| Compound | Theory | Electron barrier [eV] |
|---|---|---|
| Sn(100) on AlF3(11−20) (rhombohedral trifluoride structure) | ML-r2SCAN+rVV10 with HSE06 band edges | 1.35 |